Q: What does ML-DFT-r2SCAN give for LiLa32Ge7Bi16 (#82)?
A: The bulk modulus is 50.0 GPa.

Q: What does ML-DFT-r2SCAN give for Mg22Zn11Ga3 (#141)?
A: The bulk modulus is 51.8 GPa.